Within ML-r²SCAN+rVV10, O1 Sb2 Zn3 (Cmcm) is found to have an interband contribution to ε2 at 0.5 eV of 13.3.
Within ML-DFT (r2SCAN), Ba1 Co5 Ir10 Mg3 Sr2 (I4̄m2) is found to have an interband contribution to ε2 at 0.5 eV of 58.
As1 Ca2 Hf1 N1 (P4/mmm) was studied in ML-DFT (r2SCAN), where its interband contribution to ε2 at 0.5 eV equals 13.7.
Al7 Ru2 Yb3 (P6₃/mmc) was studied in ML-DFT (r2SCAN), where its interband contribution to ε2 at 0.5 eV equals 87.